# Values estimated by a neural network (not first-principles results)

| Compound | Space group | System | Method | Remark | Result |
|---|---|---|---|---|---|
| ZnLiI3 | #1 | substitutional Te impurity at the I site (Te_{I}) | an ML model of the study of a defect (r2SCAN+rVV10, against HSE06's band edges, with one trapped carrier's self-interaction removed) | further charges may be stable | defect's formation energy in mid-gap, under the growth that favours it 0.6 eV |
| K2UTe4 | I4/mmm | interstitial U, in the growth that favours it most | ML-r2SCAN with HSE06 band edges | further charges may be stable | formation energy with Fermi level in mid gap 1.1 eV |